Machine-learning estimates, not calculations

Crystal & Space group & Case & Theory & Pair binding energy (($\mathrm{Si_{Zn}}$-$\mathrm{Na_{i}}$)$^{+3}$ from $\mathrm{Si_{Zn}}^{+2}$ + $\mathrm{Na_{i}}^{+1}$, isolated defects minus complex) [eV] \\
\hline
wurtzite ZnO & P63mc & Si on Zn's site next to interstitial Na & ML-estimated hybrid DFT (HSE06) & -1.04 \\